ML estimates for possibly hypothetical materials:

Task: estimate the ML-DFT-r2SCAN result for trigonal Cs3Zn2PaO6 (P-3m1).
Answer: mean electron effective mass 0.98 m_e

Task: estimate the ML-DFT-r2SCAN result for tetragonal Ba2YO3H (P4/nmm).
Answer: mean electron effective mass 0.94 m_e

Task: estimate the ML-DFT-r2SCAN result for triclinic Cr2MoO3(SeO3)3 (P-1).
Answer: mean electron effective mass 6.3 m_e

Task: estimate the ML-DFT-r2SCAN result for B2GaSbO7 (Imma).
Answer: mean electron effective mass 0.49 m_e